A machine-learned model estimated all of the following values to approximate the stated functional; they are not calculations or measurements. Some random noise has been added.

The ML-r2SCAN data give the interfacial segregation energy (energy at the preferred interface site, taking the semiconductor interior as zero) for the BaGe/Si(001) interface with the Nb_i defect (remark: an idealized interface) as about -0.5 eV.
Modelling Sn on the Si sublattice at the buried interface of Ti3Pd5-covered Si(110) (remark: an idealized interface) with ML-r2SCAN, one finds that the interface segregation energy (referenced to the dopant inside the semiconductor, negative if the best interface site attracts it) is about -0.1 eV.
Our ML-r2SCAN estimate of the segregation energy (minimum dopant energy over interface sites minus its energy within the semiconductor) for the C_Ge substitutional defect at the interface of Zr3Si2 on Ge(111) (remark: an idealized interface) is -2.3 eV.
Using ML-r2SCAN, we find that the dopant segregation energy for Al at a site normally held by Si at the LaZn4 (relaxed from COD 2018489)/Si(001) interface (remark: an idealized interface) is -1.0 eV.
